ML estimates for real and hypothetical materials:

With ML-r²SCAN+rVV10 with HSE06 band edges, we obtain for the hexagonal ruthenium (10-10)/monoclinic bismuth diselenide (10-1) interface (remark: this method failed a lab check) an electron barrier of 0.5 eV.
With ML-r²SCAN+rVV10 with HSE06 band edges, we obtain for Cmcm HfSi2(021) on Fm-3m MgO(100) (remark: this method failed a lab check) an electron barrier of 3.3 eV.
With ML-r²SCAN+rVV10 with HSE06 band edges, we obtain for Fm-3m Ca(100) on P63/mmc YCuO2(11-22) (remark: this method failed a lab check) an electron barrier of 1.0 eV.
Calculations on Pm-3n W(110) on P42/mnm SnO2(100) with ML-r²SCAN+rVV10 with HSE06 band edges (remark: this method failed a lab check) yield an electron barrier of -0.4 eV.
With ML-r²SCAN+rVV10 with HSE06 band edges, we obtain for the fcc palladium (100)/cubic zinc gallate (100) interface (remark: this method failed a lab check) an electron barrier of 1.0 eV.
Calculations on I41md TaAs(103) on F-43m AlSb(110) with ML-r²SCAN+rVV10 with HSE06 band edges (remark: this method failed a lab check) yield an electron barrier of 0.9 eV.
Calculations on the hexagonal palladium monotelluride (10-10)/orthorhombic palladium disulfide (001) interface with ML-r²SCAN+rVV10 with HSE06 band edges (remark: this method failed a lab check) yield an electron barrier of 0.5 eV.
Calculations on Fm-3m ZrN(100) on F-43m BeS(110) with ML-r²SCAN+rVV10 with HSE06 band edges (remark: this method failed a lab check) yield an electron barrier of 0.9 eV.
Calculations on C2/m CuAl(001) on F-43m CdTe(100) with ML-r²SCAN+rVV10 with HSE06 band edges (remark: this method failed a lab check) yield an electron barrier of 0.5 eV.
With ML-r²SCAN+rVV10 with HSE06 band edges, we obtain for the hexagonal cadmium (0001)/cubic beryllium sulfide (100) interface (remark: this method failed a lab check) an electron barrier of 2.0 eV.
With ML-r²SCAN+rVV10 with HSE06 band edges, we obtain for the tetragonal pentatungsten trisilicide (100)/tetragonal lanthanum oxyfluoride (101) interface (remark: this method failed a lab check) an electron barrier of 2.8 eV.
Calculations on Cmcm ZrSi2(001) on R-3 BiI3(01-12) with ML-r²SCAN+rVV10 with HSE06 band edges (remark: this method failed a lab check) yield an electron barrier of 0.4 eV.